crystal  space group  case  method  remark  result
hexagonal CdS(10-10) on cubic Li3Sb(100)  -  -  ML-r2SCAN+rVV10  this method failed a lab check  separation work 0.98 J/m2
tetragonal Lu7Mg  I4mm  -  ML-r2SCAN  -  predicted bandgap energy 0.00 eV
DyZnAsS  R-3m  -  ML-r2SCAN  -  CBM effective mass 0.40 m₀
CaMoO4(112)/CuZn(110) interface  -  -  ML-r2SCAN+rVV10  this method failed a lab check  ideal work of separation (W_sep) 0.58 J/m2
amorphous As39Ge9S52  -  -  an ML model of a learned potential  -  density 3.09 g/cm^3
amorphous Sb61As15Te19S5  -  -  ML-r2SCAN with HSE06's shift  a learned potential made the glass; this method failed a lab check  predicted optical band gap (Tauc) 0.28 eV
rhombohedral TiCu2O4  R-3  (10-10) face  ML-r2SCAN+U  -  ionisation energy 6.33 eV
monoclinic BaCN2  C2/m  (20-1) face, from the bulk band edges  ML-r2SCAN  -  ionisation energy 4.49 eV
monoclinic RbNaZrTe3  C2/c  -  ML-r2SCAN  -  CBM effective mass 1.08 m₀
Pb3Al on amorphous ZrO2  -  -  ML-r2SCAN  a learned potential made the glass  work per unit area to separate the interface without relaxation 0.79 J/m2
NiCu  P-3m1  (10-12) surface  ML-r2SCAN  -  WF 4.74 eV
corundum-type Ga2O3(11−20)/Ag(111) interface  -  -  ML-r2SCAN+rVV10  this method failed a lab check  ideal work of separation (W_sep) 0.86 J/m2